Properties predicted by machine learning for real and hypothetical materials.

Crystal	Method	Interfacial distance [angstrom]
rock salt-type KCl (110) with a Tl (0001) overlayer	ML-r2SCAN+rVV10	3.28
cubic perovskite-type SrVO$_{3}$ (110) with a Ta (110) overlayer	ML-r2SCAN+rVV10	1.19
CuAl2-type Ta$_{2}$Si (112) with a CoAl (110) overlayer	ML-r2SCAN+rVV10	1.92
SrO-ended cubic perovskite-type SrTiO$_{3}$ (001) with an Os (0001) overlayer	ML-r2SCAN+rVV10	2.60
ζ-Fe2N-type W$_{2}$C (111) with a Nb (110) overlayer	ML-r2SCAN+rVV10	1.53
Ti-ended Mn5Si3-type Ti$_{5}$Si$_{3}$ (10−11) with a Ce (111) overlayer	ML-r2SCAN+rVV10	1.89
wolframite-type MgWO$_{4}$ (010) with an Au (001) overlayer	ML-r2SCAN+rVV10	2.55
ZrO$_{2}$ (111) (baddeleyite type) with a Na (110) overlayer	ML-r2SCAN+rVV10	1.76
Ti-ended 211 MAX-type Ti$_{2}$AlN (0001) with a Hf (0001) overlayer	ML-r2SCAN+rVV10	2.54
In(101) on Ru-ended RuSi(111) (caesium chloride structure)	ML-r2SCAN+rVV10	1.94
A-type sesquioxide-type La$_{2}$O$_{3}$ (0001) with a Bi (0001) overlayer	ML-r2SCAN+rVV10	2.94
CoAl(110) on NbC(001) (rock salt structure)	ML-r2SCAN+rVV10	1.90
Al(001) on WO3(010) (monoclinic tungsten trioxide structure)	ML-r2SCAN+rVV10	0.99
MnP-type PtSi (011) with a Sn (100) overlayer	ML-r2SCAN+rVV10	2.05
ilmenite-type ZnTiO$_{3}$ (10−14) with a Tl (0001) overlayer	ML-r2SCAN+rVV10	2.08
Al3Sc(111) on YF3(111) (β-YF3 structure)	ML-r2SCAN+rVV10	1.84
Zr(0001) on Ga-ended Ti2GaC(0001) (211 MAX structure)	ML-r2SCAN+rVV10	2.26
Al-ended 211 MAX-type Ta$_{2}$AlC (0001) with a Co (0001) overlayer	ML-r2SCAN+rVV10	2.09
rock salt-type SrO (110) with a Na (110) overlayer	ML-r2SCAN+rVV10	2.28
scheelite-type LiYF$_{4}$ (101) with a CuAu (101) overlayer	ML-r2SCAN+rVV10	2.19
rock salt-type KBr (110) with a K (110) overlayer	ML-r2SCAN+rVV10	2.98
fluorite-type CeO$_{2}$ (111) with a Nb (110) overlayer	ML-r2SCAN+rVV10	1.28
Si-ended X1 oxyorthosilicate-type La$_{2}$SiO$_{5}$ (010) with an Ag (111) overlayer	ML-r2SCAN+rVV10	2.16
molybdenum disilicide-type MoSi$_{2}$ (110) with a Ni (001) overlayer	ML-r2SCAN+rVV10	1.88
calcium hexaboride-type YB$_{6}$ (111) with a Sr (111) overlayer	ML-r2SCAN+rVV10	2.24
Co(0001) on Ti-ended Ti5Si3(0001) (Mn5Si3 structure)	ML-r2SCAN+rVV10	1.48
V(110) on Pt2Si(100) (ThH2 structure)	ML-r2SCAN+rVV10	2.03
FeB-type ZrSi (210) with a Ru (0001) overlayer	ML-r2SCAN+rVV10	1.81
TaN-ended TaN (11−21) (ε-TaN type) with an Y (0001) overlayer	ML-r2SCAN+rVV10	1.96
Ca(001) on Ga2O3(100) (β-gallia structure)	ML-r2SCAN+rVV10	1.46
MgB-ended aluminium diboride-type MgB$_{2}$ (10−14) with a W (110) overlayer	ML-r2SCAN+rVV10	1.79
rhenium diboride-type ReB$_{2}$ (11−20) with a Rh (001) overlayer	ML-r2SCAN+rVV10	1.79